ML-r2SCAN with HSE06 band edges predicts that a NbPt₂ contact on AlGaAs₂(001) (remark: this method failed a lab check) has a Schottky barrier to the conduction band of 0.9 eV. ML-r2SCAN with HSE06 band edges gives a ScRh₃ contact on N-terminated diamond(001) (remark: this method failed a lab check) a Schottky barrier to the conduction band of 3.3 eV.